Estimates for ideal, clean interfaces

the HfO2(011) (Pbca)/zinc-blende BN(110) interface was studied in surrogate r²SCAN+rVV10, where its work of separation equals 1.29 J/m².
Within surrogate r²SCAN+rVV10, the CrB-type NiB(111)/tetragonal YSi2(101) interface is found to have a work of separation of 2.44 J/m².
Within surrogate r²SCAN+rVV10, the orthorhombic PdF4(010)/high-temperature BaSiO3(001) interface is found to have a work of separation of 1.04 J/m².
Within surrogate r²SCAN+rVV10, the tetragonal VNi3(001)/trigonal CaSb2O6(10-12) interface (remark: this method failed a lab check: work of separation) is found to have a work of separation of 3.18 J/m².
Within surrogate r²SCAN+rVV10, the rhombohedral CdCN2(01-12)/tetragonal PbClF(001) interface is found to have a work of separation of 0.34 J/m².
Within surrogate r²SCAN+rVV10, the tetragonal Ta2Ni(101)/B35 CoSn(20-21) interface is found to have a work of separation of 3.97 J/m².
the cubic YbHg(110)/cubic Na2S(110) interface was studied in surrogate r²SCAN+rVV10 (remark: this method failed a lab check: work of separation), where its work of separation equals 0.88 J/m².
a film of Au(111) on MgAl2O4(001) (spinel type) was studied in surrogate r²SCAN+rVV10 (remark: this method failed a lab check: a work of adhesion's change between two substrates), where its work of separation equals 0.72 J/m².
the cubic SrMg(111)/α-CaF2(111) interface was studied in surrogate r²SCAN+rVV10 (remark: this method failed a lab check: work of separation), where its work of separation equals 0.58 J/m².
I4/mcm Ni2B(110) on P3121 BiPO4(0001) was studied in surrogate r²SCAN+rVV10 (remark: this method failed a lab check: work of separation), where its work of separation equals 1.59 J/m².
Within surrogate r²SCAN+rVV10, a film of CoAl(110) on Mo-terminated SrMoO3(001) (cubic perovskite type) (remark: this method has passed no lab check, and failed one on pairs that react) is found to have a work of separation of 2.22 J/m².
the CrSi2-type NbGe2(0001)/orthorhombic Y3GaO6(110) interface was studied in surrogate r²SCAN+rVV10 (remark: this method failed a lab check: work of separation), where its work of separation equals 1.03 J/m².
Within surrogate r²SCAN+rVV10, a film of CuPd(110) on MgO(110) (rock salt type) (remark: this method failed a lab check: a work of adhesion's change between two substrates) is found to have a work of separation of 2.01 J/m².
Within surrogate r²SCAN+rVV10, the cubic ScPt(111)/orthorhombic HfTe5(010) interface is found to have a work of separation of 1.54 J/m².
the hexagonal Co(10-11)/K2NiF4-type Ba2ZrS4(001) interface was studied in surrogate r²SCAN+rVV10 (remark: this method failed a lab check: work of separation), where its work of separation equals 1.35 J/m².
Within surrogate r²SCAN+rVV10, Pnma PbBr2(001) on P63/mmc Sc2O2S(0001) is found to have a work of separation of 0.28 J/m².